Task: estimate the ML-r²SCAN+rVV10 result for HfSc5Hg2S10 (Cmmm).
Answer: imaginary part of the interband dielectric function at 0.5 eV 3.35